Estimates for ideal, clean interfaces

Formula; Theory; Remark; Result
RuAl2(001) [Fddd] on a Sb2Se3(100) [Pnma] substrate; ML-estimated r²SCAN+rVV10; -; work of separation (WoS) 1.06 J/m²
AgMg(110) on Nb2C(01−11) (anti-CdI2 structure); ML-estimated r²SCAN+rVV10; this method has passed no lab check, and failed one on pairs that react; interfacial cleavage energy 2.32 J/m²
N-terminated TaN(10−12) (tungsten carbide structure)–Pt(111) interface; ML-estimated r²SCAN+rVV10; this method has passed no lab check, and failed one on pairs that react; interfacial cleavage energy 2.54 J/m²
I-4 Zr3Te(110) on Pmmn Cu3Sn(021); ML-estimated r²SCAN+rVV10; -; work of separation (WoS) 3.27 J/m²
Ca(110) [Fm-3m] on a ZrNi3(10-10) [P63/mmc] substrate; ML-estimated r²SCAN+rVV10; -; work of separation (WoS) 2.56 J/m²
ZrSi(001) [Cmcm] on a Nb6C5(021) [C2/m] substrate; ML-estimated r²SCAN+rVV10; -; work of separation (WoS) 3.23 J/m²
Au(110) [Fm-3m] on a LaZn5(11-21) [P6/mmm] substrate; ML-estimated r²SCAN+rVV10; -; work of separation (WoS) 2.87 J/m²
Mo2B(101) (CuAl2 structure)–Ni(001) interface; ML-estimated r²SCAN+rVV10; this method has passed no lab check, and failed one on pairs that react; interfacial cleavage energy 4.72 J/m²
PtGe2(110) [Pnnm] on a Ti3Se4(10-10) [P63/m] substrate; ML-estimated r²SCAN+rVV10; -; work of separation (WoS) 1.36 J/m²
Pm-3m HoHg(110) on P-3m1 Zr5Te6(11-20); ML-estimated r²SCAN+rVV10; -; work of separation (WoS) 1.73 J/m²
P-3m1 Ta2C(01-11) on I-42d CuAlTe2(103); ML-estimated r²SCAN+rVV10; this method failed a lab check: work of separation; work of separation (WoS) 2.05 J/m²
CaTi2O4(010) [Cmcm] on a NbGa3(112) [I4/mmm] substrate; ML-estimated r²SCAN+rVV10; -; work of separation (WoS) 2.04 J/m²
Pd2Ge(10-10) [P-62m] on a BaHI(001) [P4/nmm] substrate; ML-estimated r²SCAN+rVV10; this method failed a lab check: work of separation; work of separation (WoS) 0.61 J/m²
Im-3m Cr(110) on Cmcm Fe3Al2Si4(021); ML-estimated r²SCAN+rVV10; -; work of separation (WoS) 4.1 J/m²
V3Sb(111) [Pm-3n] on a Lu(0001) [P63/mmc] substrate; ML-estimated r²SCAN+rVV10; -; work of separation (WoS) 3.53 J/m²
Cmcm TlI(111) on Fm-3m PbS(100); ML-estimated r²SCAN+rVV10; -; work of separation (WoS) 0.38 J/m²
Ti3AlC(100) [Pm-3m] on an Ir(111) [Fm-3m] substrate; ML-estimated r²SCAN+rVV10; -; work of separation (WoS) 5.14 J/m²
Ni3C(10-14) [R-3c] on a Nb2B3(010) [Cmcm] substrate; ML-estimated r²SCAN+rVV10; -; work of separation (WoS) 5.35 J/m²
P63/mmc Ti(0001) on Pm-3n W(110); ML-estimated r²SCAN+rVV10; -; work of separation (WoS) 5.48 J/m²
InBi(001) [P4/nmm] on a Cu2ZnSnSe4(100) [I-4] substrate; ML-estimated r²SCAN+rVV10; this method failed a lab check: work of separation; work of separation (WoS) 0.78 J/m²
Mo5Si3(100) [I4/mcm] on a TaC(100) [Fm-3m] substrate; ML-estimated r²SCAN+rVV10; -; work of separation (WoS) 3.18 J/m²
SrTl(100) [Pm-3m] on a Nb3B4(001) [Immm] substrate; ML-estimated r²SCAN+rVV10; -; work of separation (WoS) 2.45 J/m²
RbLaO2(10-14) [R-3m] on a CaMg2As2(0001) [P-3m1] substrate; ML-estimated r²SCAN+rVV10; -; work of separation (WoS) 0.86 J/m²
W2B(211) [I4/mcm] on a Co2MnSn(110) [Fm-3m] substrate; ML-estimated r²SCAN+rVV10; -; work of separation (WoS) 4.32 J/m²